## P42/mnm CrO2(100) on R-3m Sb2Te2Se(0001)
ML-r2SCAN+rVV10 with HSE06 band edges results
remark: this method failed a lab check
n-type Schottky barrier height: 0.48 eV